ML estimates for real and hypothetical materials.

Compound, Symmetry, System, Functional, Remark, Result
GaSiS3, P1, "(1-11) surface, from the bulk band edges", ML-hybrid DFT (HSE06), -, IP 6.82 eV
Ge/Si0.875Ge0.125 on Si0.5Ge0.5(110), -, -, ML-HSE06 + spin-orbit coupling, this method failed a lab check, conduction band lineup (Si₀.₈₇₅Ge₀.₁₂₅ measured from Ge) -0.32 eV
BTe, "P6₃/mmc, no. 194", temperature: 300, ML-r2SCAN+rVV10, -, mean κ_lat at 300 K with no phonon–isotope scattering (r2SCAN phonon BTE) 94 W m-1 K-1
monolayer PtSe2 on NbS2, -, -, ML-r2SCAN+rVV10 with HSE06 band edges, this method failed a lab check, n-type Schottky barrier height 1.56 eV
LiGdCr2O8, I-4m2, -, ML-DFT (r2SCAN), -, m_e* 1.28 m_0
Sc-Rh-Ga compound ScRh₂Ga, "Fm-3m, no. 225", -, ML-DFT (r2SCAN), without LO-TO splitting, highest Γ-point phonon frequency 252 cm^-1
amorphous Sc59La39Si2 oxide, -, -, ML-DFT (r2SCAN), a learned potential made the glass, estimated electronic gap counting tail states 3.96 eV
Cs₂F₆NaSb, "Fm-3m, no. 225", -, ML-DFT (r2SCAN), -, incompressibility 39.3 GPa